Source of all values: a machine-learned model estimating the named method's output, not calculations or measurements. Some random noise has been added.

When a dopant-vacancy complex of composition In2Ge2V in diamond cubic Si (Fd-3m) is treated with ML-HSE06, the total association energy (energy released when the vacancy and all dopants come together, all species neutral) is 4.44 eV.
The ML-r²SCAN best-site segregation energy (interface minus semiconductor interior) for the As_Si substitutional defect at the interface of Si(110) with an overlayer of Nb3Ga2 (remark: an idealized interface) is -0.9 eV.
Using ML-r²SCAN, we find that the best-site segregation energy for the Li_i defect located at the SiGe(110)/HfSn (relaxed from COD 2310242) boundary (remark: an idealized interface) is about -0.61 eV.
With exchange and correlation described by ML-HSE06, the complex binding energy (energy released on pairing) for neutral defects for a $\mathrm{Ge_{Si}}$-$\mathrm{Sc_{i}}$ pair in 3C-SiC (#216) is 0.5 eV.
In the ML-HSE06 description of a dopant-vacancy complex of composition C3TeV in diamond-cubic Ge (Fd-3m) (remark: all defects neutral), the total vacancy-dopant binding energy is 3.51 eV.
For the total cluster binding energy of the vacancy-centred Ga3AlV cluster in diamond-cubic Ge (Fd-3m) (remark: all defects neutral), ML-HSE06 yields 2.17 eV.
Estimated binding energy of the complex (neutral pair from neutral constituents, isolated defects minus complex) for a Cu–W defect pair (Cu_Si–W_Si) in zinc blende silicon carbide (ML-HSE06): about 2.00 eV.
Applied to a Hf interstitial next to a Hf interstitial in cubic Sc$_{2}$O$_{3}$ (Ia$\bar{3}$, No. 206), ML-HSE06 gives the pair binding energy for neutral defects (positive if bound) as about -0.1 eV.
Density functional theory with ML-HSE06 puts the pairing energy (neutral pair from neutral constituents, > 0 is attractive) for a N–Te defect pair (N_O–Te_O) in ceria (CeO2) (Fm-3m, no. 225) at 1.4 eV.
